Pd2PtGa in P4/mmm was studied in ML-r²SCAN, where its figure of merit ρλ along the optimal transport axis equals 8.8 ×10⁻¹⁶ Ω m².
Ag3Sc2(NO4)3 in P21/c was studied in ML-r2SCAN shifted to the HSE06 gap, where its real refractive index (589 nm) equals 1.89.